Estimates for ideal, clean interfaces

Formula, Theory, Remark, Work of separation [J m⁻²]
MoN(0001) with a Rh(111) overlayer, ML-r2SCAN+rVV10, "this method has passed no lab check, and failed one on pairs that react", 3.53
Pa(110)/LaOS(110) stack, ML-r2SCAN+rVV10, this method failed a lab check: work of separation, 3.32
Fm-3m PrH2(110) on R-3c LaAlO3(10-14), ML-r2SCAN+rVV10, this method failed a lab check: work of separation, 1.68
PdGa(100)/SiO2(001) [I-42d] stack, ML-r2SCAN+rVV10, this method failed a lab check: work of separation, 1.76